Approximate values: calculated results with some random noise added.

The value we adopt for the approximate r²SCAN with HSE06 band edges Schottky barrier to the valence band of the NbSi2/Ge(111) interface is about 0.58 eV.
We consider sulfur interstitial migration in SiC (P63mc, hexagonal, 4H, q=0), for which the approximate r2SCAN 3D migration energy Em (upper bound) is 1.61 eV.
Within the approximate HSE06 approximation, the ε(1+/0) − Ev for an Y_Zr-H_i pair in ordered Hf0.5Zr0.5O2 (Pc, monoclinic, modeled as an ordered alloy) takes the value 0.44 eV.
In the case of a C_Si-Ge_Si pair in beta-Si3N4, the ε(1-/2-) − Ev from approximate r2SCAN is about 4.0 eV.
Method: approximate r2SCAN; property: ε(3+/0) − Ev; structure: a B_Ga-C_N pair in wurtzite GaN (remark: B_Ga–C_N(+3) has rearranged away from the named sites); value: -0.14 eV.
The table lists the approximate dielectric-dependent hybrid + SOC conduction band step from PbZrO3 to BaGeO3 for the PbZrO3/BaGeO3 heterojunction, coherently strained to (001)-oriented NdScO3 (remark: this method failed a lab check: barrier for electrons) as about -2.28 eV.
Within the approximate HSE06 approximation, the partition energy in In0.5Ga0.5P relative to GaAs for Fe in place of Ga or In at the interface of In0.5Ga0.5P on GaAs(001) (1.56×10¹⁴ per cm²) takes the value -0.27 eV.
Approximate r2SCAN predicts the lowest energy found relative to the nearest-neighbour configuration for defects 3.85 Å apart in charge state -1 for an In_Si-Sn_Si pair in diamond cubic Si (Fd-3m, cubic) to be about -0.19 eV.
Next is Ba_Zr in m-ZrO2, where approximate PBE0 puts the metastable ε(1-/2-) − Ev at about 1.8 eV.
As for Si on Al's site next to interstitial H in rhombohedral LaAlO3 (R-3c), the metastable ε(1+/0) − Ev with approximate r2SCAN comes out at about 2.58 eV.
